Parameter used for NpFeO4 — ML-estimated ΔH_f: -2.50 eV/atom